Machine-learning estimates for real and hypothetical materials.

[ML-r²SCAN] LaGa3Co [I4mm]: mean sound speed = 2.80 km/s